{"formula": "Sr24SnGe7O40", "sg": "Imm2", "case": "Ge and Sr on each other's sites, charge: 0", "xc": "ML-r2SCAN", "antisite pair formation energy (nearby sites) [eV]": 3.41}
{"formula": "In8Ni7Pd16Se", "sg": "Fm-3m, no. 225", "case": "(In_Ni + Ni_In) defect complex, charge: 0", "xc": "ML-r2SCAN", "antisite pair formation energy (nearby sites) [eV]": 0.52}
{"formula": "Mn4SiGeN2", "sg": "P-6m2, no. 187", "case": "(Si_Ge + Ge_Si) defect complex, charge: 0", "xc": "ML-r2SCAN", "antisite pair formation energy (nearby sites) [eV]": -0.06}
{"formula": "ordered GaAs0.25P0.75", "sg": "P-43m, no. 215", "case": "(As_Ga + Ga_As) defect complex, charge: 0", "xc": "ML-r2SCAN+rVV10", "antisite pair formation energy (nearby sites) [eV]": 2.91}
{"formula": "CuPdGa", "sg": "Pnma, no. 62", "case": "(Ga_Pd + Pd_Ga) defect complex, charge: 0", "xc": "ML-r2SCAN", "antisite pair formation energy (nearby sites) [eV]": 1.05}
{"formula": "Sc2Ge2O7", "sg": "C2/m, no. 12", "case": "(Sc_Ge + Ge_Sc) defect complex, charge: 0", "xc": "ML-r2SCAN", "antisite pair formation energy (nearby sites) [eV]": 2.22}
{"formula": "Zr2CuGe", "sg": "P2_1/m, no. 11", "case": "(Zr_Cu + Cu_Zr) defect complex, charge: 0", "xc": "ML-r2SCAN", "antisite pair formation energy (nearby sites) [eV]": 2.70}
{"formula": "Ti4Sb2Ir", "sg": "Fd-3m", "case": "Sb and Ti on each other's sites, charge: 0", "xc": "ML-r2SCAN", "antisite pair formation energy (nearby sites) [eV]": 2.58}
{"formula": "Pd2HfGe", "sg": "Fm-3m, no. 225", "case": "(Hf_Pd + Pd_Hf) defect complex, charge: 0", "xc": "ML-r2SCAN", "antisite pair formation energy (nearby sites) [eV]": 1.38}
{"formula": "NiCrCuZn", "sg": "F-43m, no. 216", "case": "(Cu_Ni + Ni_Cu) defect complex, charge: 0", "xc": "ML-r2SCAN", "antisite pair formation energy (nearby sites) [eV]": -0.08}
{"formula": "Ca6ZnO8", "sg": "Fm-3m, no. 225", "case": "(Ca_Zn + Zn_Ca) defect complex, charge: 0", "xc": "ML-r2SCAN", "antisite pair formation energy (nearby sites) [eV]": 0.83}
{"formula": "LaAg5In2", "sg": "P2_1/m, no. 11", "case": "(Ag_La + La_Ag) defect complex, charge: 0", "xc": "ML-r2SCAN", "antisite pair formation energy (nearby sites) [eV]": 1.46}
{"formula": "SrCu2Tl", "sg": "Fm-3m, no. 225", "case": "(Sr_Cu + Cu_Sr) defect complex, charge: 0", "xc": "ML-r2SCAN", "antisite pair formation energy (nearby sites) [eV]": 1.77}
{"formula": "Sc5Bi3", "sg": "Pnma, no. 62", "case": "(Bi_Sc + Sc_Bi) defect complex, charge: 0", "xc": "ML-r2SCAN", "antisite pair formation energy (nearby sites) [eV]": 3.23}
{"formula": "Na3TaO4", "sg": "P2/c, no. 13", "case": "(Na_Ta + Ta_Na) defect complex, charge: 0", "xc": "ML-r2SCAN", "antisite pair formation energy (nearby sites) [eV]": 2.56}
{"formula": "SrY2O4", "sg": "Fd-3m, no. 227", "case": "(Sr_Y + Y_Sr) defect complex, charge: 0", "xc": "ML-r2SCAN", "antisite pair formation energy (nearby sites) [eV]": 0.98}
{"formula": "ScGaO3", "sg": "P63cm", "case": "Ga and Sc on each other's sites, charge: 0", "xc": "ML-r2SCAN", "antisite pair formation energy (nearby sites) [eV]": 1.03}
{"formula": "AlAs", "sg": "F-43m", "case": "As and Al on each other's sites, charge: 0", "xc": "ML-r2SCAN+rVV10", "antisite pair formation energy (nearby sites) [eV]": 3.37}
{"formula": "Co3Re", "sg": "P-6m2", "case": "Co and Re on each other's sites, charge: 0", "xc": "ML-r2SCAN", "antisite pair formation energy (nearby sites) [eV]": -0.10}
{"formula": "Sc3Zr2Zn3", "sg": "Immm, no. 71", "case": "(Zr_Zn + Zn_Zr) defect complex, charge: 0", "xc": "ML-r2SCAN", "antisite pair formation energy (nearby sites) [eV]": 1.02}
{"formula": "Ca5Bi2O2", "sg": "P4/mmm, no. 123", "case": "(Bi_Ca + Ca_Bi) defect complex, charge: 0", "xc": "ML-r2SCAN+rVV10", "antisite pair formation energy (nearby sites) [eV]": 7.37}
{"formula": "LiCu2Si2", "sg": "I4/mmm, no. 139", "case": "(Cu_Si + Si_Cu) defect complex, charge: 0", "xc": "ML-r2SCAN", "antisite pair formation energy (nearby sites) [eV]": 0.86}
{"formula": "CaZnGeTeO6", "sg": "P2_1/c, no. 14", "case": "(Ca_Te + Te_Ca) defect complex, charge: 0", "xc": "ML-r2SCAN", "antisite pair formation energy (nearby sites) [eV]": 1.76}
{"formula": "NaCdBSe3", "sg": "P-1, no. 2", "case": "(Se_B + B_Se) defect complex, charge: 0", "xc": "ML-r2SCAN+rVV10", "antisite pair formation energy (nearby sites) [eV]": 2.78}